Predictions of a model fitted to DFT for possibly hypothetical materials:

We ran ML-r²SCAN+rVV10 on Ba2SnSb2 in C2/m, No. 12 and found that its ΔHf (incl. SOC) is -0.9 eV/atom.

When CaPt4P12 in Im-3 is calculated with ML-DFT (r2SCAN), the ΔHf (incl. SOC) is -0.5 eV/atom.

When Ba5In4Sn8Ge2Pd4 in I-42m, No. 121 is calculated with ML-DFT (r2SCAN), the ΔHf (incl. SOC) is -0.6 eV/atom.

We ran ML-DFT (r2SCAN) on SrTaCo2 in Amm2 and found that its ΔHf (incl. SOC) is 0.2 eV/atom.

We ran ML-r²SCAN+rVV10 on Sn3Te2S in C2/c and found that its ΔHf (incl. SOC) is -0.3 eV/atom.

When BaLa4In2Ge4 in I-42m is calculated with ML-DFT (r2SCAN), the ΔHf (incl. SOC) is -0.8 eV/atom.

We ran ML-DFT (r2SCAN) on Ti2MgRh in P21/m and found that its ΔHf (incl. SOC) is -0.4 eV/atom.

We ran ML-DFT (r2SCAN) on Zr4Al2S in I-42d, No. 122 and found that its ΔHf (incl. SOC) is -0.8 eV/atom.

When La6Mo11As21C2 in I41/amd is calculated with ML-DFT (r2SCAN), the ΔHf (incl. SOC) is -0.7 eV/atom.

We ran ML-DFT (r2SCAN) on BaPtZnIn in R3m, No. 160 and found that its ΔHf (incl. SOC) is -0.6 eV/atom.

When AgInTeS in Cc, No. 9 is calculated with ML-r²SCAN+rVV10, the ΔHf (incl. SOC) is -0.4 eV/atom.

When BaCoOsO6 in P312, No. 149 is calculated with ML-r²SCAN+U, the ΔHf (incl. SOC) is -1.7 eV/atom.

We ran ML-DFT (r2SCAN) on TiZn3Cu2 in Cmmm and found that its ΔHf (incl. SOC) is -0.1 eV/atom.

When Rh2Ag4In5 in C2/m, No. 12 is calculated with ML-DFT (r2SCAN), the ΔHf (incl. SOC) is -0.2 eV/atom.

When Ca2CoRhGa4 in Amm2, No. 38 is calculated with ML-DFT (r2SCAN), the ΔHf (incl. SOC) is -0.5 eV/atom.

We ran ML-DFT (r2SCAN) on Ta2Co3Rh2 in R-3m, No. 166 and found that its ΔHf (incl. SOC) is -0.3 eV/atom.

We ran ML-DFT (r2SCAN) on Sc4Co2Pt in R-3m and found that its ΔHf (incl. SOC) is -0.5 eV/atom.

We ran ML-r²SCAN+rVV10 on Hf(SO4)2 in C2/m, No. 12 and found that its ΔHf (incl. SOC) is -2.0 eV/atom.

We ran ML-DFT (r2SCAN) on Ca2ScIr7P3 in Cm and found that its ΔHf (incl. SOC) is -0.8 eV/atom.

When ScY2Al7 in Immm is calculated with ML-DFT (r2SCAN), the ΔHf (incl. SOC) is -0.5 eV/atom.

We ran ML-DFT (r2SCAN) on AgAuZnTi in F-43m, No. 216 and found that its ΔHf (incl. SOC) is -0.2 eV/atom.

When MnPt9Cr2 in P6_3/mcm, No. 193 is calculated with ML-DFT (r2SCAN), the ΔHf (incl. SOC) is -0.3 eV/atom.

When Zr3NiAu2In3 in P-62m is calculated with ML-DFT (r2SCAN), the ΔHf (incl. SOC) is -0.5 eV/atom.

We ran ML-r²SCAN+rVV10 on Ta2Ca2Bi2O in I4/mmm, No. 139 and found that its ΔHf (incl. SOC) is -1.0 eV/atom.

We ran ML-DFT (r2SCAN) on LuAs3O6 in R-3, No. 148 and found that its ΔHf (incl. SOC) is -1.9 eV/atom.

We ran ML-DFT (r2SCAN) on Li3CrN3 in Cmcm, No. 63 and found that its ΔHf (incl. SOC) is -0.7 eV/atom.

When ScZr3Sn2 in P-4m2, No. 115 is calculated with ML-DFT (r2SCAN), the ΔHf (incl. SOC) is -0.5 eV/atom.

When Y3Rh2Si2Ge4 in Immm is calculated with ML-DFT (r2SCAN), the ΔHf (incl. SOC) is -0.9 eV/atom.

We ran ML-DFT (r2SCAN) on Cs3Y(AsO4)2 in P1, No. 1 and found that its ΔHf (incl. SOC) is -2.2 eV/atom.

When Ba2SeS in P4/mmm is calculated with ML-r²SCAN+rVV10, the ΔHf (incl. SOC) is -2.4 eV/atom.

When Ag5Au3 in I-4m2, No. 119 is calculated with ML-DFT (r2SCAN), the ΔHf (incl. SOC) is 0.0 eV/atom.

We ran ML-r²SCAN+rVV10 on Cs8K2La7Pa3Se20 in Pmn2_1, No. 31 and found that its ΔHf (incl. SOC) is -1.9 eV/atom.